Properties predicted by machine learning for possibly hypothetical materials (not first-principles results)

## C4H12Br4CuN2 (space group C2/c)
ML-r²SCAN+rVV10 results
mean electron effective mass: 11.7 m_e

## cadmium bromide (space group Pbca)
ML-r²SCAN results
mean electron effective mass: 0.29 m_e

## Ba5Cr3F19 (space group P1)
ML-r²SCAN+U results
mean electron effective mass: 18.1 m_e

## Lu2TbRhS6 (space group P2/c)
ML-r²SCAN results
mean electron effective mass: 1.11 m_e